Surrogate-model predictions

* beta-Si3N4, magnesium substituting for silicon neighboring zirconium substituting for silicon (MgSi–ZrSi): ML-hybrid DFT (HSE06) binding energy of the complex for (Mg(Si)–Zr(Si))⁻¹ from Mg(Si)⁻¹ + Zr(Si)⁰ (energy cost of separating the pair) 0.17 eV
* rutile SnO2, gallium substituting for tin neighboring zirconium substituting for tin (GaSn–ZrSn): surrogate hybrid DFT (HSE06) binding energy of the complex for neutral defects (energy cost of separating the pair) 0.28 eV